Predictions of a model fitted to DFT (not first-principles results):

With ML-r2SCAN, we obtain for Be3Al2C3 in R3m (temperature: 300 K) a median heat-carrier lifetime of 5.5 ps.